The following values are all machine-learning estimates of the named functional's results, rather than calculations or measurements. Some random noise has been added.

The entry for a film of NiAl (110) on Si-terminated Ti₃SiC₂ (0001) with H at 0.25 monolayer coverage at the interface (remark: this method has passed no lab check, and failed one on pairs that react) records the ML-predicted r²SCAN+rVV10 relaxed separation energy per unit area as 2.3 J/m^2.
The relaxed work of adhesion that ML-predicted r²SCAN+rVV10 assigns to MoB (112) covered first with 1/3 ML of Cl and then with Fe (110) (remark: this method has passed no lab check, and failed one on pairs that react) is 0.9 J/m^2.
With exchange and correlation described by ML-predicted r²SCAN, the solute segregation energy (energy with the dopant at its preferred interface site less that with it in the semiconductor) for C occupying one Si site at the interface that Si (110) forms with Ni₂Ge (remark: an idealized interface) is about -0.5 eV.
Within the ML-predicted r²SCAN approximation, the relaxed separation work (lower of the values for leaving the impurity on the film or on the substrate) for Rh (111) on α-cristobalite-type SiO₂ (111) with 9.5 Cl atoms per square nanometre between them (remark: not checked against measurements) takes the value about 0.2 J/m^2.
We consider N on Si's site next to Zn on Si's site in zinc-blende SiGe (F-43m, an ordered alloy), for which the ML-predicted HSE06 binding energy of the complex for neutral defects (energy cost of separating the pair) is 1.3 eV.
Result for Ru at an interstitial site in the interfacial region of NiAs₂ (relaxed from COD 9012572)/Ge (100) (remark: an idealized interface), ML-predicted r²SCAN level, interfacial segregation energy: about -2.7 eV.
For reference, the ML-predicted r²SCAN interfacial segregation energy (energy at the preferred interface site, taking the semiconductor interior as zero) for an interstitial S atom at an interface site in the TiC/Si (111) stack (remark: an idealized interface) is -2.9 eV.
For a system consisting of a complex of substitutional Nb on the Hf site and an interstitial Zr atom in monoclinic HfO$_{2}$, the ML-predicted HSE06 association energy (isolated defects minus complex) for neutral pair from neutral constituents is 1.7 eV.
Note that the ML-predicted HSE06 binding energy (positive if bound) for neutral pair from neutral constituents for a substitutional lanthanum dopant complexed with interstitial hafnium in diamond-cubic Ge is 2.23 eV.
We consider the CuAu (101)/YB₆ (111) interface after the addition of H at an areal density of 4.3 nm^-2 (remark: not checked against measurements), for which the ML-predicted r²SCAN work of separation is 1.02 J/m^2.
